These calculated values have been blurred a little, so none is exact

{"compound": "HfO2", "space_group": "Pca21", "system": "N on the O site beside a F_O substitution", "method": "approximate HSE06", "remark": "the host may rearrange around F_O–N_O(+6); F_O–N_O(+6) may not be converged; the host may rearrange around N_O(+7); N_O(+7) may not be converged", "equilibrium binding energy at the host's own trapped hole's level [eV]": -1.05}
{"compound": "wurtzite GaN", "system": "nearest-neighbour pair of As occupying one N site and Sn at a site normally held by Ga", "method": "approximate HSE06", "fixed-charge binding energy for As_N(0) + Sn_Ga(+1) → As_N–Sn_Ga(+1) [eV]": -0.46}